Estimated by a model fitted to DFT

CrB-type NiB (010) on α2-Ti$_{3}$Al (10$\bar{1}$0) by ML-estimated r²SCAN+rVV10 => work of separation 3.92 J/m²
bcc Nb (110) on D022 NbGa$_{3}$ (101) by ML-estimated r²SCAN+rVV10 => work of separation 3.67 J/m²
WC-type MoP (10$\bar{1}$0) on δ-Ni$_{2}$Si (001) by ML-estimated r²SCAN+rVV10 => work of separation 2.87 J/m²
D022 NbGa$_{3}$ (112) on cubic ZrB$_{12}$ (100) by ML-estimated r²SCAN+rVV10 => work of separation 3.26 J/m²
Nb (110) in contact with TaC (001) (rock salt type) by ML-estimated r²SCAN+rVV10 (remark: this method has passed no lab check, and failed one on pairs that react) => work of separation 3.7 J/m²
orthorhombic BiTi$_{8}$O$_{7}$ (010) on trigonal CaZn$_{2}$As$_{2}$ (10$\bar{1}$1) by ML-estimated r²SCAN+rVV10 (remark: this method failed a lab check: work of separation) => work of separation 0.84 J/m²
P4/nmm ThOTe(001) on Fd-3m ZnAl2O4(100) by ML-estimated r²SCAN+rVV10 => work of separation 1.3 J/m²
Pm-3m VTc(110) on R-3m B13C2(01-12) by ML-estimated r²SCAN+rVV10 => work of separation 4.58 J/m²
cubic TaIr$_{3}$ (100) on tetragonal Ir$_{3}$Si (101) by ML-estimated r²SCAN+rVV10 => work of separation 5.91 J/m²
tetragonal TaAs (001) on L21 Co$_{2}$FeAl (111) by ML-estimated r²SCAN+rVV10 => work of separation 5.45 J/m²
hexagonal WC (10$\bar{1}$0) on cubic TiW (100) [bcc (100)] by ML-estimated r²SCAN+rVV10 => work of separation 5.33 J/m²
tetragonal Hf$_{5}$Te$_{4}$ (110) on rhombohedral NdAlO$_{3}$ (01$\bar{1}$2) by ML-estimated r²SCAN+rVV10 (remark: this method failed a lab check: work of separation) => work of separation 1.05 J/m²
Sc (0001) in contact with BaWO$_{4}$ (001) (scheelite type) by ML-estimated r²SCAN+rVV10 (remark: this method failed a lab check: a work of adhesion's change between two substrates) => work of separation 1.94 J/m²
FeB-type ZrGe (001) on orthorhombic PdGe (011) by ML-estimated r²SCAN+rVV10 => work of separation 1.9 J/m²
tetragonal TaO$_{2}$ (100) on cubic K$_{2}$O (111) by ML-estimated r²SCAN+rVV10 (remark: this method failed a lab check: work of separation) => work of separation 0.48 J/m²
Pd (111) in contact with B-terminated TiB$_{2}$ (0001) (aluminium diboride type) by ML-estimated r²SCAN+rVV10 (remark: this method has passed no lab check, and failed one on pairs that react) => work of separation 4.5 J/m²